At the ML-r2SCAN+rVV10 level, Fm-3m Co2MnSi(110) on Pna21 BeSiN2(100) shows a minimum distance across the interface d_min of 1.92 angstrom.
According to ML-r2SCAN, HfNiPdSn (#216) has a volume per atom of 16.4 Å3/atom.
At the ML-r2SCAN level, Ga2LaZn6 (#186) shows a reflectance at a wavelength of 633 nm of 70.5 %.
According to ML-HSE06, Bi3O7Sb (#2) has an estimated minimum direct band gap with spin-orbit coupling of 3.44 eV.
At the ML-r2SCAN level, CaRuY2 (#123) shows a reflectance at a wavelength of 450 nm of 43.0 %.
At the ML-r2SCAN level, Ga5Nb2 (#127) shows a CIE L* of 77.7.
According to ML-HSE06, AuPuSe3Tl (#63) has an estimated band-gap energy (incl. SOC) of 0.33 eV.
According to ML-r2SCAN with spin–orbit coupling, C38H8F20Co2N2O8 (#2) has a spin-orbit-induced spin splitting in the conduction band of 0.0 meV.
According to ML-r2SCAN+rVV10, TbAs(100)/TiGe2(111) has a minimum distance across the interface d_min of 2.50 angstrom.
According to ML-r2SCAN, Y2GeO4S (Pbcm) has a mean vibrational frequency of 338 cm⁻¹.
At the ML-r2SCAN level, Fe4NbTh (#216) shows a figure of merit ρ_0λ of 13.7 ×10⁻¹⁶ Ω m².
At the ML-r2SCAN level, In6LaZn6 (#71) shows a mean sound speed of 1.92 km/s.